ML-r2SCAN+rVV10 gives ScSCl [Pmmn] an energy separation to the next conduction band of 0.01 eV.